Output of a DFT surrogate for real and hypothetical materials (not calculations).

When a SrS2 (112)/CdF2 (110) stack is calculated with ML-r2SCAN+rVV10 with HSE06 band edges, the valence offset (film less substrate) is 4.89 eV.

We ran ML-r2SCAN+rVV10 with HSE06 band edges on a GaSb (110)/MgTe2 (100) stack and found that its valence offset (film less substrate) is 0.85 eV.

We ran ML-r2SCAN+rVV10 with HSE06 band edges on a NaBiO3 (0001)/YOF (01-12) stack, lattice match 2 and found that its valence offset (film less substrate) is -0.12 eV.

When an AlAs (110)/InP (100) stack, lattice match 2 is calculated with ML-r2SCAN+rVV10 with HSE06 band edges, the valence offset (film less substrate) is -0.15 eV.

We ran ML-r2SCAN+rVV10 with HSE06 band edges on a SrMg2Bi2 (10-11)/SrHBr (001) stack and found that its valence offset (film less substrate) is 3.86 eV.

We ran ML-r2SCAN+rVV10 with HSE06 band edges on a SnTe (110)/ZnO (11-20) stack and found that its valence offset (film less substrate) is 2.66 eV.

We ran ML-r2SCAN+rVV10 with HSE06 band edges on a BaMg2Bi2 (0001)/SrS (100) stack and found that its valence offset (film less substrate) is 2.68 eV.

When P-4m2 AlGaAs2(100) [zincblende (110)] on P-3m1 In2O3(0001) is calculated with ML-r2SCAN+rVV10 with HSE06 band edges, the valence offset (film less substrate) is 2.53 eV.

When a Pr2O2Te (101)/Si (110) stack is calculated with ML-r2SCAN+rVV10 with HSE06 band edges (remark: 4f levels left out), the valence offset (film less substrate) is 0.31 eV.

When a NiFe2O4 (011) [spinel (111)]/FeAs2 (010) stack is calculated with ML-r2SCAN+rVV10 with HSE06 band edges, the valence offset (film less substrate) is -0.74 eV.

When Fm-3m NaCl(110) on I4/mmm XeF2(110) is calculated with ML-r2SCAN+rVV10 with HSE06 band edges, the valence offset (film less substrate) is 0.57 eV.

When a CdSnAs2 (100)/Ba2ZnSb2 (010) stack is calculated with ML-r2SCAN+rVV10 with HSE06 band edges, the valence offset (film less substrate) is -0.24 eV.